Estimated by a model fitted to DFT

tetragonal Nb5Se4(110) on rhombohedral Ga3PO7(11-20) | ML-predicted r2SCAN+rVV10 (remark: this method failed a lab check: work of separation) | interface separation energy 1.67 J/m²
Pmmn Cu3Al(100) on Pbca HfO2(011) | ML-predicted r2SCAN+rVV10 (remark: this method failed a lab check: work of separation) | interface separation energy 1.36 J/m²
cubic YN(100) on TiO2(112) (I41/amd) | ML-predicted r2SCAN+rVV10 | interface separation energy 0.82 J/m²
W(110) bonded to zabuyelite-type Li2CO3(001) | ML-predicted r2SCAN+rVV10 (remark: this method failed a lab check: a work of adhesion's change between two substrates) | work of interfacial separation per unit area 0.47 J/m²
tetragonal Hf5Te4(110) on tetragonal BiOF(001) | ML-predicted r2SCAN+rVV10 (remark: this method failed a lab check: work of separation) | interface separation energy 0.88 J/m²
Ag(001) bonded to orthorhombic perovskite-type CaZrO3(001) | ML-predicted r2SCAN+rVV10 (remark: this method failed a lab check: a work of adhesion's change between two substrates) | work of interfacial separation per unit area 0.78 J/m²
Cd(0001) bonded to MnP-type PdSi(111) | ML-predicted r2SCAN+rVV10 (remark: this method has passed no lab check, and failed one on pairs that react) | work of interfacial separation per unit area 1.64 J/m²
Ta(110) bonded to Ta-terminated TaN(10−11) (tungsten carbide type) | ML-predicted r2SCAN+rVV10 (remark: this method has passed no lab check, and failed one on pairs that react) | work of interfacial separation per unit area 4.96 J/m²
Fm-3m Ir(100) on I-42d CuAlSe2(110) | ML-predicted r2SCAN+rVV10 (remark: this method failed a lab check: work of separation) | interface separation energy 2.65 J/m²
Pm-3m TbMg(110) on P63/mmc Ti2GaN(0001) | ML-predicted r2SCAN+rVV10 | interface separation energy 2.89 J/m²
Fdd2 PtF4(010) on Cmc21 Mg2PN3(100) | ML-predicted r2SCAN+rVV10 | interface separation energy 2.04 J/m²
Cu(111) bonded to cubic perovskite-type KMgF3(110) | ML-predicted r2SCAN+rVV10 (remark: this method failed a lab check: a work of adhesion's change between two substrates) | work of interfacial separation per unit area 0.49 J/m²
P21/m MoTe2(001) on P-3m1 PtS2(0001) | ML-predicted r2SCAN+rVV10 (remark: this method failed a lab check: work of separation) | interface separation energy 0.32 J/m²
orthorhombic LaRh(010) on rock-salt NaI(100) | ML-predicted r2SCAN+rVV10 (remark: this method failed a lab check: work of separation) | interface separation energy 0.38 J/m²
L12 HfIr3(100) on orthorhombic K2Se3(010) | ML-predicted r2SCAN+rVV10 (remark: this method failed a lab check: work of separation) | interface separation energy 2.84 J/m²
I4/mcm Ir3Si(110) on Cmcm Ta3N5(001) | ML-predicted r2SCAN+rVV10 (remark: this method failed a lab check: work of separation) | interface separation energy 3.08 J/m²
hexagonal Na3Sb(10-10) on trigonal HfS2(0001) | ML-predicted r2SCAN+rVV10 | interface separation energy 0.45 J/m²
Hf(0001) bonded to Ga2O3(11−20) (corundum type) | ML-predicted r2SCAN+rVV10 (remark: this method failed a lab check: a work of adhesion's change between two substrates) | work of interfacial separation per unit area 4.03 J/m²
Ca(111) bonded to TiAl-terminated antiperovskite-type Ti3AlN(111) | ML-predicted r2SCAN+rVV10 (remark: this method has passed no lab check, and failed one on pairs that react) | work of interfacial separation per unit area 2.05 J/m²
fcc Rh(100) on cubic V3Sb(100) | ML-predicted r2SCAN+rVV10 | interface separation energy 5.22 J/m²
hexagonal MoN(10-10) on orthorhombic K2PtS2(011) | ML-predicted r2SCAN+rVV10 (remark: this method failed a lab check: work of separation) | interface separation energy 0.74 J/m²
kagome CoSn(10-10) on antifluorite Rh2P(111) | ML-predicted r2SCAN+rVV10 | interface separation energy 2.75 J/m²
orthorhombic CoB(001) on rhombohedral HgIn(10-14) | ML-predicted r2SCAN+rVV10 | interface separation energy 2.32 J/m²
monoclinic TiS3(001) on rhombohedral Sb2TeSe2(0001) | ML-predicted r2SCAN+rVV10 | interface separation energy 0.31 J/m²
tetragonal Hf5Te4(110) on sulvanite-type Cu3VSe4(110) | ML-predicted r2SCAN+rVV10 (remark: this method failed a lab check: work of separation) | interface separation energy 1 J/m²
hexagonal Be(10-10) on hexagonal Pt2Si3(10-10) | ML-predicted r2SCAN+rVV10 | interface separation energy 2.44 J/m²
I4/mmm NbPd3(101) on R-3m RbSmSe2(10-14) | ML-predicted r2SCAN+rVV10 (remark: this method failed a lab check: work of separation) | interface separation energy 1.79 J/m²
hcp Os(0001) on tetragonal Pd4Se(001) | ML-predicted r2SCAN+rVV10 | interface separation energy 4.21 J/m²
trigonal Ti3O(0001) on orthorhombic CaNb2O4(010) | ML-predicted r2SCAN+rVV10 (remark: this method failed a lab check: work of separation) | interface separation energy 1.55 J/m²
cubic ScSb(100) on monoclinic Ni3Sn4(100) | ML-predicted r2SCAN+rVV10 | interface separation energy 1.87 J/m²
P63/mmc MgMoN2(10-12) on I-42d CdGeAs2(100) | ML-predicted r2SCAN+rVV10 | interface separation energy 1.15 J/m²
cubic Xe(110) on tetragonal PbTiO3(100) | ML-predicted r2SCAN+rVV10 | interface separation energy 0.21 J/m²